Properties predicted by machine learning (not first-principles results):

When Ag₄FeCl₆F (#216) is calculated with ML-r²SCAN+U+rVV10, the energy difference from the first conduction band to the next with the same spin is 0.02 eV.